| Formula | Symmetry | Case | Functional | Remark | Result |
|---|---|---|---|---|---|
| ZrC(100)/monolayer ZrSe2 | - | - | ML-r2SCAN+rVV10 with HSE06 band edges | this method failed a lab check | electron barrier 0.20 eV |
| Co2O2S | P21/m | - | ML-HSE06 | - | estimated band gap 1.13 eV |
| Pt2O(NiO4) | C2/c, no. 15 | - | ML-HSE06 | - | energy of formation -0.69 eV per atom |
| LuTaO4 | I41/a, no. 88 | - | ML-r2SCAN | - | bulk modulus 166 GPa |
| Sn(OH)Br | Cm, no. 8 | - | ML-r2SCAN+rVV10 | - | hole mass 0.94 m_e |
| InAs/InAs0.125P0.75Sb0.125 grown on GaSb(110) | - | - | ML-HSE06 + spin-orbit coupling | this method failed a lab check | hole barrier from the first layer into the second 0.04 eV |
| β-Al0.5Ga1.5O3/β-Al1.25In0.5Ga0.25O3 on β-Al1.25In0.25Ga0.5O3(−201) | - | - | an ML model of a dielectric-dependent hybrid + spin-orbit coupling | this method failed a lab check | electron barrier from the first layer into the second 0.24 eV |
| CaYGaGeO6 | Pm | Mg on Y's site, in the growth that favours it most | ML-r2SCAN with HSE06 band edges | further charges may be stable | formation energy with Fermi level in mid gap 0.71 eV |
| Sr2MgZn2Sn2(BrO4)4 | P1, no. 1 | - | ML-r2SCAN | - | mean electron mass 1.66 electron masses |
| PbGe3Se4 | Pmn21, no. 31 | - | ML-r2SCAN+rVV10 | - | hole mass 0.42 m_e |
| SrCrS4 | I41/a, no. 88 | - | ML-r2SCAN+U | - | shear modulus 18.7 GPa |
| LaNi5 | P6/mmm, no. 191 | - | ML-HSE06 | - | estimated band gap 0.00 eV |